A fitted model's guesses for materials that may not exist:

Q: What does ML-r2SCAN and HSE06 give for Mg₃TiO₂(BO₃)₂ (Pmc2₁)?
A: The strongest infrared line is 1285 cm-1.

Q: What does ML-DFT (r2SCAN) give for BiTe3WSeS6 (Pca21)?
A: The strongest infrared line is 226 cm-1.

Task: estimate the ML-DFT (r2SCAN) result for GaCr₃VTe₈ (P2₁2₁2₁).
Answer: strongest infrared line 207 cm-1

Task: estimate the ML-r2SCAN+U and HSE06 result for ZnPb₃O₇ (R3̄).
Answer: strongest infrared line 372 cm-1